Surrogate-model predictions

Crystal  System  Method  Remark  Result
diamond cubic Si  substitutional gold on the silicon sublattice paired with beryllium substituting for silicon  estimated HSE06  shallow levels aren't counted  0/-1 level, VBM-referenced 0.33 eV
alpha-Al2O3  first-neighbour pair formed by one Sn atom in place of a host Al atom and Zr at a site normally held by Al  ML-estimated HSE06  shallow levels aren't counted  ε(+2/0) − E_V 4.81 eV
wurtzite GaN  La on Ga's site next to Li on Ga's site  surrogate HSE06  shallow levels aren't counted  transition level above valence band (+1/0) 0.84 eV
monoclinic ZrO2  C_i-Li_i pair  surrogate HSE06  shallow levels aren't counted  transition level above valence band (+2/+1) 2.79 eV